Estimates, from a fitted model

Columns: ML-estimated enthalpy of formation ΔH_f [eV/atom]; ML-estimated highest optical phonon frequency [cm⁻¹]
TiHgBr6 is -1.04, 287
F4 Na1 Sm1 is -3.99, 405
CuH6MoO7 is -1.23, 3155
Ca2 Te5 Y2 is -1.72, 206
H1 Nd1 O5 Se1 is -1.98, 1711
Dy1 S1 Ti1 is -1.46, 321
Cu3 S1 is -0.15, 329
K1 O2 Tm1 is -3.14, 481